Properties predicted by machine learning for known or invented materials (not first-principles results):

We ran ML-r2SCAN+rVV10 with HSE06 band edges on the CaO(100)/ZnP2(001) heterojunction and found that its barrier height for electrons going from ZnP2 to CaO is 1.53 eV.
When Ibam Ba2ZnAs2(110) on R-3m RbLaO2(0001), fit 3 is calculated with ML-r2SCAN+rVV10 with HSE06 band edges, the barrier height for electrons going from RbLaO2 to Ba2ZnAs2 is -1.08 eV.